Crystal & Symmetry & Case & Theory & Remark & Result \\
\hline
P63/mmc Ti(10-11)/Pm-3m SrTiO3(110) & - & - & ML-r2SCAN+rVV10 with HSE06 band edges & this method failed a lab check & Schottky barrier height for holes 3.31 eV \\
FeCo2Sb6 & Pnnm & - & ML-r2SCAN & - & abs((N_↑ − N_↓)/(N_↑ + N_↓)) at EF 0.2 % \\
Ca2ZnBiAs & Cmc21 & - & ML-r2SCAN+rVV10 & - & phonon band center 135 cm-1 \\
orthorhombic Pd10LaSr & Pmmm & - & ML-r2SCAN & - & Q_LSP (−ε′/ε″) at 633 nm 0.31 \\
Fe4RhMo4 & I4/mmm & - & ML-r2SCAN & - & maximum Drude plasma frequency 4.12 eV \\
monoclinic Re3La2B6 & C2/c & - & ML-r2SCAN & - & Debye temperature 467 K \\
rhombohedral Co5La10Na6O30 & R32 & - & ML-r2SCAN with spin–orbit coupling & - & linear spin-splitting coefficient of the conduction band 0.0698 eV Å \\
monoclinic CuInCdTlNd2 & P2/m & - & ML-r2SCAN & 4f moments left out & abs((N_↑ − N_↓)/(N_↑ + N_↓)) at EF 3.6 % \\
monoclinic C3H6BiI2NAs2 & C2/c & - & ML-r2SCAN+rVV10 & - & estimated band gap volume deformation potential 1.52 eV \\
orthorhombic SnBiLaS5 & Pnma & - & ML-r2SCAN+rVV10 and r2SCAN & - & conduction-band polaron binding energy 33 meV \\
Be6In7Ag3S18 & P-1 & - & ML-r2SCAN+rVV10 & - & Debye temperature from the mean lattice vibrational frequency 479 K \\
orthorhombic FeMnNaO4 & Pnma & - & ML-r2SCAN+U & - & slope of Eg versus pressure 8 meV/GPa \\
BaIr2O6 & P-31m & - & ML-HSE06 & - & site magnetic moment (max.) 0.71 Bohr magnetons \\
monoclinic Mg5SrS6 & C2/m & - & ML-r2SCAN & - & slope of Eg versus pressure 11 meV/GPa \\
MgPt(RhO3)2 & R-3 & at 300 K & ML-r2SCAN & - & phonon frequency below which 50% of the heat is carried 81.6 cm-1 \\
hexagonal Pd6LaMg & P-6m2 & - & ML-r2SCAN & - & imaginary dielectric function ε2 (interband only) at 1.25 eV 20.6 \\
triclinic C11H11InN2O3Ru & P-1 & - & ML-r2SCAN with spin–orbit coupling & - & r2SCAN gap with SOC 2.57 eV \\
Am2(SeO3)3 & P63/m & at 300 K & ML-r2SCAN & - & 4ph percentage of the scattering rate of heat-carrying modes 16.4 \\
tetragonal Bi2Tl2CsF13 & I-4 & - & ML-r2SCAN & - & energy of zero-point lattice vibrations 38.3 meV/atom \\
orthorhombic Al3Zr2LaSr3 & Pmmn & - & ML-r2SCAN+rVV10 & - & total magnetic moment per atom 0.001 μ_B/atom \\
tetragonal CeNO4 & I41/amd & - & ML-r2SCAN & - & Js 0.107 T \\
monoclinic ZrSnCdO5 & C2/c & - & ML-r2SCAN & - & F_vib(50 K) 61.7 meV/atom \\
Bi2Se2Te & R-3m & at 300 K & ML-r2SCAN+rVV10 & - & median free path of the heat carriers 27.9 nm \\
orthorhombic InBaSb & Cmcm & - & ML-r2SCAN+rVV10 & - & ν 0.243 \\
tetragonal PdRb2Br4Cl2 & I4/mmm & - & ML-r2SCAN+rVV10 shifted to the HSE06 gap & - & ordinary index no at 589 nm (E ⊥ c) 2.88 \\
ZrV3O9 & Cc & - & ML-r2SCAN+U & - & site magnetic moment (max.) 0.64 Bohr magnetons \\
orthorhombic Bi2YS4 & Cmcm & - & ML-r2SCAN & - & imaginary dielectric function ε2 (interband only) at 3 eV 12.4 \\
monoclinic Al2BeCa2H12 & C2/m & - & ML-r2SCAN shifted to the HSE06 gap & - & direct absorption edge (α = 1 μm⁻¹) 4.82 eV \\
rhombohedral OsKBr6 & R-3m & - & ML-r2SCAN+rVV10 & - & c-axis hole effective mass 2.14 m_e \\
monoclinic Fr6Br5Cl & C2/m & - & ML-HSE06 & - & estimated minimum direct energy gap 5.08 eV \\
orthorhombic Sn4CdBaGeO9 & Pmm2 & at a temperature of 300 K & ML-r2SCAN & - & phonon frequency below which 90% of the heat is carried 189 cm-1 \\
Fm-3m TaN(100) on Pm-3m NdCd(110) & - & - & ML-r2SCAN+rVV10 & - & Φ(TaN) − Φ(NdCd) -0.35 eV \\